Learned estimates of DFT results for known or invented materials

Formula, Method, Remark, Electron barrier from the first layer into the second [eV]
"AlxGa1−xSb (x = 0.8125)/Zn0.25Mg0.75Se0.0625Te0.9375, pseudomorphic on GaSb(001)", ML-HSE06 + SOC, this method failed a lab check, 0.11
"InxAl1−xAs (x = 0.8125)/InxAl1−xAs (x = 0.3125), pseudomorphic on GaAs0.3125Sb0.6875(110)", ML-HSE06 + SOC, this method failed a lab check, 0.48
"InxAl1−xAs (x = 0.1875)/Si1−xGex (x = 0.21875), pseudomorphic on Ge(110)", ML-HSE06 + SOC, this method failed a lab check, -0.33
"InxGa1−xAs (x = 0.5)/InxAl1−xAs (x = 0.3125), pseudomorphic on In0.125Ga0.875As(001)", ML-HSE06 + SOC, this method failed a lab check, 0.71
"InxGa1−xAs (x = 0.3125)/AlxGa1−xSb (x = 0.1875), pseudomorphic on In0.75Al0.25As(001)", ML-HSE06 + SOC, this method failed a lab check, 0.98
"InxAl1−xSb (x = 0.25)/InAs1−xSbx (x = 0.125), pseudomorphic on InAs(001)", ML-HSE06 + SOC, this method failed a lab check, -1.35
"In0.0625Al0.5Ga0.4375As/ZnxMg1−xS (x = 0.375), pseudomorphic on InP(001)", ML-HSE06 + SOC, this method failed a lab check, 0.16
"InxGa1−xAs (x = 0.5625)/In0.1875Al0.25Ga0.5625Sb, pseudomorphic on GaAs(001)", ML-HSE06 + SOC, this method failed a lab check, 0.49
"In0.3125Al0.4375Ga0.25N/AlxGa1−xN (x = 0.1875), pseudomorphic on GaN(10−10)", ML-HSE06 + SOC, this method failed a lab check, 0.55
"HgxZn1−xTe (x = 0.625)/Hg0.375Cd0.625S0.3125Te0.6875, pseudomorphic on Zn0.0625Cd0.9375Te(001)", ML-HSE06 + SOC, this method failed a lab check, -0.06
"Al0.3125Ga0.6875As0.5625P0.4375/InAs, pseudomorphic on In0.25Ga0.75As(001)", ML-HSE06 + SOC, this method failed a lab check, -0.83
"Ge/Si0.6875Ge0.28125Sn0.03125, pseudomorphic on Si0.75Ge0.25(001)", ML-HSE06 + SOC, this method failed a lab check, -0.30
"InxAl1−xAs (x = 0.8125)/Al0.4375Ga0.5625As0.5Sb0.5, pseudomorphic on In0.75Al0.25As(001)", ML-HSE06 + SOC, this method failed a lab check, 0.73
"In0.125Ga0.875As0.875P0.125/In0.625Al0.3125Ga0.0625As0.1875P0.8125, pseudomorphic on GaAs(001)", ML-HSE06 + SOC, this method failed a lab check, 0.29
"InxGa1−xAs (x = 0.5625)/InxAl1−xAs (x = 0.3125), pseudomorphic on GaAs(001)", ML-HSE06 + SOC, this method failed a lab check, 0.65
"GaN/In0.125Al0.8125Ga0.0625N, pseudomorphic on AlN(0001)", ML-HSE06 + SOC, this method failed a lab check, 0.49